Predictions of a model fitted to DFT for possibly hypothetical materials.

When a diplatinum silicide/4H-SiC(0001̄) stack is calculated with ML-r2SCAN, the interfacial energy γ is 1.35 J m-2.
We ran ML-r²SCAN+rVV10 on bilayer MgGeSe₃ (remark: this method failed a lab check) and found that its work of adhesion is 0.242 J m-2.
We ran ML-r²SCAN+rVV10 on the I4/mmm Ba₂ZnN₂(110)/P4̄3m copper tantalum sulfide (110) interface (remark: this method failed a lab check) and found that its interfacial work of separation is 1.14 J m-2.
We ran ML-r²SCAN with HSE06 band edges on Fe on Si's site in Ca2Mg2GeSi [P4mm] (in the growth that favours it most) (remark: further charges may be stable) and found that its midgap formation energy is 1.49 eV.
We ran ML-r²SCAN+rVV10 on bilayer TaMnTe₃ (remark: this method failed a lab check) and found that its work of adhesion is 0.327 J m-2.
We ran ML-r2SCAN on an erbium arsenide/3C-SiC(110) stack and found that its interfacial energy γ is 2.77 J m-2.
When Fe₄GaTa (110) [F4̄3m] is calculated with ML-r2SCAN, the vacuum work function is 4.26 eV.
We ran ML-r2SCAN on the (0001) surface of ZnBiReO6 [P312] and found that its ionization energy is 6.00 eV.
When the (121) surface of Sr3CaSi2 [Ibam] (from the bulk band edges) is calculated with ML-r2SCAN, the ionization energy is 2.43 eV.
We ran ML-HSE06 on Ba3Sr2Si6Sn2Pb2O23 [P-1] and found that its predicted VBM–CBM gap is 4.98 eV.
We ran ML-r²SCAN+rVV10 on Be3Se2S [C2] and found that its modulus of rigidity (G) is 60 GPa.
We ran ML-r²SCAN with HSE06's shift on amorphous As40Ge33Te27 (remark: a learned potential made the glass; this method failed a lab check) and found that its predicted Eg (Tauc) is 0.49 eV.
We ran ML-r2SCAN on As₄Be₂GePb [I4̄] and found that its ion-clamped dielectric constant (r²SCAN) is 14.3.
We ran ML-r²SCAN+rVV10 on P63/mmc Pm(0001) on P-3m1 CaMg2Bi2(0001) (remark: this method failed a lab check) and found that its interfacial work of separation is 1.47 J m-2.
We ran ML-r2SCAN on BrO₃Y [Pnma] and found that its bulk modulus B is 99 GPa.
When S₅U₂Zr [Pnma] is calculated with ML-r2SCAN, the modulus of rigidity (G) is 45.1 GPa.